Surrogate-model predictions

## 4H-SiC (space group P63mc), nearest-neighbor pair of Mg substituting for C and substitutional Hf on the Si sublattice
ML-HSE06 results
binding energy (positive if they attract) (Hf_Si(0) + Mg_C(-1) → Hf_Si–Mg_C(-1)): 0.57 eV

## monoclinic ZrO2, In substituting for Zr next to Al substituting for Zr
estimated HSE06 results
charge-neutral pair binding energy: 1.53 eV

## wurtzite GaN, Cd_Ga-Ni_Ga complex
ML-estimated HSE06 results
binding energy with pair and constituents neutral: 0.49 eV

## SiGe, ordered as zinc blende (the real alloy is random), Fe interstitial beside Sb on the Si site
estimated HSE06 results
binding energy, neutral complex from neutral partners: 0.05 eV

## monoclinic HfO2, O vacancy beside substitutional N on the O sublattice
ML-predicted HSE06 results
binding energy (positive if they attract) (N_O(-1) + v_O(-1) → N_O–v_O(-2)): -0.17 eV

## zinc-blende GaAs, nearest-neighbor pair of niobium replacing a gallium atom and substitutional niobium on the gallium sublattice
estimated HSE06 results
equilibrium binding energy at the conduction band's bottom: 0.34 eV

## wurtzite AlN (space group P63mc), complex of Sc on the Al sublattice and an interstitial Be atom at nearest-neighbour separation
estimated HSE06 results
complex binding energy with E_F at the conduction band's bottom: 0.51 eV

## β-Si3N4, Se_N-V_N pair
ML-HSE06 results
binding energy for E_F pinned at mid-gap: 1.51 eV

## 2H-MoS2 (space group P63/mmc), nearest-neighbor pair of a Ni_i interstitial and Br on the S site
ML-predicted HSE06 results
binding energy for all-neutral constituents: -0.07 eV

## alpha-quartz SiO2 (space group P3221), 1NN complex of Br substituting for O with Se on the O sublattice
surrogate HSE06 results
pair binding energy for a Fermi level at the valence band's top: -0.56 eV

## c-Si, Pd on Si's site next to interstitial Na
estimated HSE06 results
binding energy (positive if they attract) (Pd_Si(-1) + Na_i(+1) + e⁻ → Pd_Si–Na_i(-1)): 0.78 eV

## α-Al2O3, one Na atom in an interstitial position immediately neighbouring the Cd-on-Al substitution
estimated HSE06 results
association energy for Cd_Al(-1) + Na_i(+1) → Cd_Al–Na_i(0): 0.64 eV

## HfZrO4 (space group Pc), La in place of one Hf atom paired with Zr on the O site, an ordered alloy
ML-predicted HSE06 results
binding energy (positive if they attract) (between neutral defects): 3.8 eV

## zinc-blende BN, Li_i defect and a single C atom replacing B on neighbouring sites
ML-HSE06 results
binding energy (positive if they attract) (C_B(-1) + Li_i(-1) → C_B–Li_i(-2)): 2.18 eV

## bixbyite In2O3, interstitial Cu next to interstitial Li
ML-HSE06 results
charge-neutral pair binding energy: -0.1 eV

## wurtzite ZnO, vacancy on the O site paired with a Cr interstitial
ML-predicted HSE06 results
E_B (neutral): 0.78 eV